Crystal  Symmetry  Case  Theory  Formation energy [eV]
RuS2  P4_2/mnm, tetragonal  neutral vacancy on the S sublattice, under sulfur-rich conditions  ML-r2SCAN+U  3.51